A fitted model's guesses (not simulated directly).

Formula, Symmetry, System, Functional, Remark, Result
BaCu2O2, I41/amd, (100) surface plane, ML-r2SCAN+U, -, VBM depth below vacuum 3.57 eV
YScMgZn, P4mm, "Mg and Zn on each other's sites, charge: 0", ML-DFT (r2SCAN), -, swap energy ΔE_swap for two nearby atoms 0.15 eV
Li9Hf4Bi3O8, P21, -, ML-r2SCAN and PBEsol, -, static dielectric constant ε0 20.0
Hf9Mn10, P2/m, -, ML-DFT (r2SCAN), -, E_form -0.06 eV per atom
calcium hydride (CaH2), Pnma, "substitutional indium on the calcium site, at the defect's most favorable μ limit", ML-r2SCAN with HSE06 band edges, further charges may be stable, defect formation energy with EF halfway between the VBM and CBM 2.58 eV
HO2Tl, R32, -, ML-DFT (r2SCAN), -, r2SCAN electronic dielectric constant 5.81
Fe2InO6Tl, R-3, -, ML-DFT (r2SCAN), -, estimated VBM–CBM gap 1.10 eV
Ag2CdO2PtSe2, C2, (100) surface plane, ML-RPBE, -, RPBE-calculated oxygen adsorption energy ΔE_O* 2.37 eV
"amorphous SnO2–In2O3–WO3–ZnO (80.9 mol% SnO2, 6.4 mol% In2O3, 7.4 mol% WO3, 5.3 mol% ZnO)", -, -, ML-DFT (r2SCAN), a learned potential made the glass, εs 15.0
amorphous Ge8Si11Se81 (at.%), -, -, ML-r2SCAN+rVV10, a learned potential made the glass, E 12.0 GPa
Hf2SrAg, Fm-3m, -, ML-DFT (LDA), -, rigidity modulus 27.9 GPa
Ba6Fe2Ga4O15, P2/c, -, ML-DD-r2SCANH with spin-orbit coupling, -, estimated VBM–CBM gap 5.20 eV
CF7N, R3m, -, ML-hybrid DFT (HSE06), -, ε_inf 1.86
amorphous (Ta2O5)0.383(B2O3)0.217(SiO2)0.333(K2O)0.067, -, -, ML-r2SCAN+rVV10, a learned potential made the glass, mass density ρm 4.99 g cm⁻³
ClF2InSr, P-1, -, ML-r2SCAN+rVV10, -, mh* 2.04 m_0
F20Pb7Sb2, Imm2, (010) surface plane, ML-r2SCAN+rVV10, -, VBM depth below vacuum 7.37 eV